SiGe (Ge content 53.125%)/AlGaAs (Al content 75%) interface, pseudomorphic on GaAs(110) / ML-HSE06 with spin–orbit coupling (remark: this method failed a lab check) / CBO (Al₀.₇₅Ga₀.₂₅As − Si₀.₄₆₈₇₅Ge₀.₅₃₁₂₅) 0.27 eV
InAlSb (In content 25%)/InGaAs (In content 93.75%) interface, pseudomorphic on InAs(001) / ML-HSE06 with spin–orbit coupling (remark: this method failed a lab check) / CBO (In₀.₉₃₇₅Ga₀.₀₆₂₅As − In₀.₂₅Al₀.₇₅Sb) -1.35 eV
CdSe/InAlAs (In content 56.25%) interface, pseudomorphic on In₀.₀₆₂₅Ga₀.₉₃₇₅As(001) / ML-HSE06 with spin–orbit coupling (remark: this method failed a lab check) / CBO (In₀.₅₆₂₅Al₀.₄₃₇₅As − CdSe) 0.69 eV
Zn0.4375Cd0.5625Se/MgS0.375Se0.625 on InP(001) / ML-HSE06 with spin–orbit coupling (remark: this method failed a lab check) / CBO (MgS₀.₃₇₅Se₀.₆₂₅ − Zn₀.₄₃₇₅Cd₀.₅₆₂₅Se) 1.05 eV
GeSn (Sn content 9.375%)/SiGe (Ge content 53.125%) interface, pseudomorphic on Si(001) / ML-HSE06 with spin–orbit coupling (remark: this method failed a lab check) / CBO (Si₀.₄₆₈₇₅Ge₀.₅₃₁₂₅ − Ge₀.₉₀₆₂₅Sn₀.₀₉₃₇₅) -0.11 eV
Al₀.₅₆₂₅Ga₀.₄₃₇₅As₀.₄₃₇₅Sb₀.₅₆₂₅/In₀.₃₁₂₅Al₀.₆₈₇₅As₀.₅₆₂₅Sb₀.₄₃₇₅ interface, pseudomorphic on Al₀.₅₆₂₅Ga₀.₄₃₇₅P(001) / ML-HSE06 with spin–orbit coupling (remark: this method failed a lab check) / CBO (In₀.₃₁₂₅Al₀.₆₈₇₅As₀.₅₆₂₅Sb₀.₄₃₇₅ − Al₀.₅₆₂₅Ga₀.₄₃₇₅As₀.₄₃₇₅Sb₀.₅₆₂₅) -0.13 eV
GaAsSb (Sb content 43.75%)/InGaP (In content 87.5%) interface, pseudomorphic on InP(001) / ML-HSE06 with spin–orbit coupling (remark: this method failed a lab check) / CBO (In₀.₈₇₅Ga₀.₁₂₅P − GaAs₀.₅₆₂₅Sb₀.₄₃₇₅) -0.08 eV
InPSb (Sb content 56.25%)/CdMgSe (Cd content 50%) interface, pseudomorphic on InP(001) / ML-HSE06 with spin–orbit coupling (remark: this method failed a lab check) / CBO (Cd₀.₅Mg₀.₅Se − InP₀.₄₃₇₅Sb₀.₅₆₂₅) 0.13 eV
InGaAs (In content 87.5%)/Al₀.₈₇₅Ga₀.₁₂₅As₀.₀₆₂₅Sb₀.₉₃₇₅ interface, pseudomorphic on InAs₀.₃₇₅P₀.₆₂₅(001) / ML-HSE06 with spin–orbit coupling (remark: this method failed a lab check) / CBO (Al₀.₈₇₅Ga₀.₁₂₅As₀.₀₆₂₅Sb₀.₉₃₇₅ − In₀.₈₇₅Ga₀.₁₂₅As) 1.17 eV
In0.1875Ga0.8125As0.6875Sb0.3125/In0.25Al0.375Ga0.375As0.75P0.25 on Hg0.25Cd0.75S0.4375Se0.5625(110) / ML-HSE06 with spin–orbit coupling (remark: this method failed a lab check) / CBO (In₀.₂₅Al₀.₃₇₅Ga₀.₃₇₅As₀.₇₅P₀.₂₅ − In₀.₁₈₇₅Ga₀.₈₁₂₅As₀.₆₈₇₅Sb₀.₃₁₂₅) 0.24 eV
Si/SiGe (Ge content 59.375%) interface, pseudomorphic on Ge(001) / ML-HSE06 with spin–orbit coupling (remark: this method failed a lab check) / CBO (Si₀.₄₀₆₂₅Ge₀.₅₉₃₇₅ − Si) 0.52 eV
CdMgS (Cd content 25%)/Al₀.₇₅Ga₀.₂₅As₀.₆₈₇₅P₀.₃₁₂₅ interface, pseudomorphic on GaAs(110) / ML-HSE06 with spin–orbit coupling (remark: this method failed a lab check) / CBO (Al₀.₇₅Ga₀.₂₅As₀.₆₈₇₅P₀.₃₁₂₅ − Cd₀.₂₅Mg₀.₇₅S) 0.15 eV
InAlP (In content 87.5%)/AlAsSb (Sb content 37.5%) interface, pseudomorphic on InAs₀.₆₂₅P₀.₃₇₅(001) / ML-HSE06 with spin–orbit coupling (remark: this method failed a lab check) / CBO (AlAs₀.₆₂₅Sb₀.₃₇₅ − In₀.₈₇₅Al₀.₁₂₅P) 0.39 eV
In₀.₇₅Al₀.₂₅As₀.₃₁₂₅P₀.₁₂₅Sb₀.₅₆₂₅/CdTe interface, pseudomorphic on CdTe(001) / ML-HSE06 with spin–orbit coupling (remark: this method failed a lab check) / CBO (CdTe − In₀.₇₅Al₀.₂₅As₀.₃₁₂₅P₀.₁₂₅Sb₀.₅₆₂₅) 0.52 eV
InAs0.375P0.625/In0.625Al0.375Sb on GaSb(001) / ML-HSE06 with spin–orbit coupling (remark: this method failed a lab check) / CBO (In₀.₆₂₅Al₀.₃₇₅Sb − InAs₀.₃₇₅P₀.₆₂₅) 0.91 eV
In0.0625Ga0.9375P0.125Sb0.875/AlAs0.25Sb0.75 on GaAs(001) / ML-HSE06 with spin–orbit coupling (remark: this method failed a lab check) / CBO (AlAs₀.₂₅Sb₀.₇₅ − In₀.₀₆₂₅Ga₀.₉₃₇₅P₀.₁₂₅Sb₀.₈₇₅) -0.20 eV